Within ML-r2SCAN+rVV10 with HSE06 band edges, F substituting for S in HfS2 (P63/mmc, hexagonal) (remark: further charges may be stable) is found to have a transition level above valence band (+1/0) of 1.83 eV.

amorphous In86Ta10La4 oxide was studied in ML-r2SCAN+rVV10 (remark: a learned potential made the glass), where its formation energy equals -2.04 eV/atom.